Estimates for ideal, clean interfaces

According to ML-estimated r2SCAN+rVV10, Pt₃Sn(111) in contact with brookite-structured TiO₂(001) (remark: this method failed a lab check: a work of adhesion's change between two substrates) has a separation work of 1.1 J/m2.
At the ML-estimated r2SCAN+rVV10 level, a film of Mg(101̄0) (P6₃/mmc) on HfSi(110) (Pnma) shows an ideal work of separation (W_sep) of 1.8 J/m2.